Estimated by a model fitted to DFT

We ran ML-estimated HSE06 on H at an interstitial site in the first coordination shell of F at an interstitial site in ferroelectric orthorhombic HfO2 and found that its binding energy for all-neutral constituents is 4.78 eV.

When a complex of Te on the O sublattice and a single Cr interstitial at nearest-neighbour separation in m-ZrO2 is calculated with ML-HSE06, the binding energy (positive if they attract) (between neutral defects) is 0.61 eV.

When substitutional Li on the Ti sublattice paired with a Cu interstitial in rutile TiO2 (P42/mnm) is calculated with surrogate HSE06 (remark: shallow levels aren't counted), the ε(+1/-1) referenced to the valence band edge is 0.73 eV.

We ran ML-estimated HSE06 on one Pd atom in place of a host C atom adjacent to one O atom in place of a host C atom in 4H-SiC (P63mc) (remark: shallow levels aren't counted) and found that its thermodynamic +1/0 level above the valence band is 1.68 eV.

We ran ML-estimated HSE06 on the Al_Ga-Mn_i pair in wurtzite GaN (remark: shallow levels aren't counted) and found that its ε(+2/+1) above the valence band maximum is 1.62 eV.

When Li occupying one Al site in the first coordination shell of the H interstitial in α-Al2O3 is calculated with ML-HSE06 (remark: shallow levels aren't counted), the transition level below conduction band (+1/0) is 7.19 eV.

We ran ML-estimated HSE06 on the nearest-neighbour configuration of the Zn interstitial and a single Br atom replacing O in zincite (ZnO) (remark: shallow levels aren't counted) and found that its E(+3/+1) − E_VBM is 2.35 eV.

We ran surrogate HSE06 on interstitial hydrogen paired with an extra, interstitial nickel atom in β-Ga2O3 and found that its binding energy of the +2 complex is -0.33 eV.

We ran estimated HSE06 on the Be_Si substitutional defect as a nearest neighbour of F at an interstitial site in α-quartz SiO2 (remark: shallow levels aren't counted) and found that its ε(0/-1) above the valence band maximum is 1.62 eV.

When a complex of Au substituting for Si and Pt occupying one Si site at nearest-neighbour separation in silicon is calculated with surrogate HSE06 (remark: shallow levels aren't counted), the -1/-2 charge-state transition energy above the VBM is 1.04 eV.

When As on N's site next to interstitial K in wurtzite AlN is calculated with estimated HSE06 (remark: shallow levels aren't counted), the energy of the +1/-1 transition above the valence band top is 5.25 eV.

When substitutional Mg on the Mo sublattice next to O substituting for S in 2H-MoS2 (P63/mmc) is calculated with surrogate HSE06, the binding energy with the Fermi level at the conduction band's bottom is 0.49 eV.

We ran surrogate HSE06 on a nearest-neighbor pair of a F_i interstitial and a Ti_B substitution in bulk hexagonal BN and found that its Fermi-level-dependent binding energy at the conduction band's bottom is 0.52 eV.

We ran ML-predicted HSE06 on the As_Ge-O_Ge complex in diamond-cubic Ge (Fd-3m) (remark: shallow levels aren't counted) and found that its energy of the +1/-1 transition below the conduction band bottom is 0.26 eV.

When As on Si's site next to a vacancy of O in HfSiO4 (I41/amd) is calculated with ML-HSE06 (remark: shallow levels aren't counted), the transition level above valence band (+1/-1) is 4.91 eV.